Estimates for ideal, clean interfaces

According to estimated r2SCAN+rVV10, a film of BaPd(010) (Cmcm) on Ru(0001) (P6₃/mmc) has a work of interfacial separation of 2 J/m2.
According to estimated r2SCAN+rVV10, Pnnm CaCl2(010) on I-42m Cu2ZnSiTe4(110) has a work of interfacial separation of 0.4 J/m2.
At the estimated r2SCAN+rVV10 level, a film of ZrRh₃(100) (Pm3̄m) on Ge(110) (Fd3̄m) (remark: this method failed a lab check: work of separation) shows a work of interfacial separation of 4.1 J/m2.
At the estimated r2SCAN+rVV10 level, a film of MoP(0001) (P6̄m2) on MgBr₂(0001) (P3̄m1) (remark: this method failed a lab check: work of separation) shows a work of interfacial separation of 0.5 J/m2.
At the estimated r2SCAN+rVV10 level, a film of BaAg₅(112̄1) (P6/mmm) on SrMoO₄(101) (I4₁/a) (remark: this method failed a lab check: work of separation) shows a work of interfacial separation of 0.8 J/m2.
At the estimated r2SCAN+rVV10 level, a film of La(0001) (P6₃/mmc) on SnS₂(0001) (P3̄m1) (remark: this method failed a lab check: work of separation) shows a work of interfacial separation of 3 J/m2.
At the estimated r2SCAN+rVV10 level, P-6m2 WC(10-11) on Pm-3n Cr3Si(110) shows a work of interfacial separation of 5.2 J/m2.
According to estimated r2SCAN+rVV10, a film of MgPdF₆(011̄2) (R3̄) on TiO₂(110) (P4₂/mnm) has a work of interfacial separation of 0.3 J/m2.
According to estimated r2SCAN+rVV10, Os(0001) bonded to TaSi₂(101̄1) (C40 type) (remark: this method has passed no lab check, and failed one on pairs that react) has a work of separation (WoS) of 4.4 J/m2.
According to estimated r2SCAN+rVV10, a film of RuO₂(110) (P4₂/mnm) on ZnTe(110) (F4̄3m) (remark: this method failed a lab check: work of separation) has a work of interfacial separation of 0.7 J/m2.
According to estimated r2SCAN+rVV10, P4/mmm FeNi(101) on I4/mmm TiH2(101) has a work of interfacial separation of 3.1 J/m2.
At the estimated r2SCAN+rVV10 level, R-3m B6O(01-12) on I41/a CaMoO4(001) shows a work of interfacial separation of 2.5 J/m2.
At the estimated r2SCAN+rVV10 level, a film of PtSe₂(0001) (P3̄m1) on BiVO₄(001) (Pbcn) (remark: this method failed a lab check: work of separation) shows a work of interfacial separation of 0.3 J/m2.
At the estimated r2SCAN+rVV10 level, a film of Hf₅Ge₃(101̄0) (P6₃/mcm) on YTaO₄(001) (P2/c) (remark: this method failed a lab check: work of separation) shows a work of interfacial separation of 2.2 J/m2.
At the estimated r2SCAN+rVV10 level, Ga(010) bonded to Ti-ended Ti₂AlC(0001) (211 MAX type) (remark: this method has passed no lab check, and failed one on pairs that react) shows a work of separation (WoS) of 3.8 J/m2.
At the estimated r2SCAN+rVV10 level, a film of HfO₂(101) (P4₂/nmc) on CrBr₃(0001) (R3̄) shows a work of interfacial separation of 0.3 J/m2.
According to estimated r2SCAN+rVV10, a film of ZrRh₃(100) (Pm3̄m) on LaCuO₃(011̄2) (R3̄c) has a work of interfacial separation of 6.2 J/m2.
According to estimated r2SCAN+rVV10, a film of Bi₂TeO₆(010) (Cmce) on InS(100) (Pnnm) has a work of interfacial separation of 0.5 J/m2.
According to estimated r2SCAN+rVV10, Pm-3m NbIr3(110) on P42/mnm MgF2(100) (remark: this method failed a lab check: work of separation) has a work of interfacial separation of 0.8 J/m2.
According to estimated r2SCAN+rVV10, Al(001) on TaN-ended TaN(11−21) (ε-TaN structure) (remark: this method has passed no lab check, and failed one on pairs that react) has a work of separation (WoS) of 2.5 J/m2.
According to estimated r2SCAN+rVV10, I41/a CaZnF4(101) on P21/m PbTi3O7(001) has a work of interfacial separation of 0.9 J/m2.
At the estimated r2SCAN+rVV10 level, a film of LaSn₃(100) (Pm3̄m) on CoPt(001) (P4/mmm) shows a work of interfacial separation of 3.2 J/m2.
According to estimated r2SCAN+rVV10, Fm-3m ZrO2(111) on Pm-3m BaZrO3(100) has a work of interfacial separation of 1.6 J/m2.
At the estimated r2SCAN+rVV10 level, a film of Al(111) (Fm3̄m) on LiPd(101̄1) (P6̄m2) shows a work of interfacial separation of 2.9 J/m2.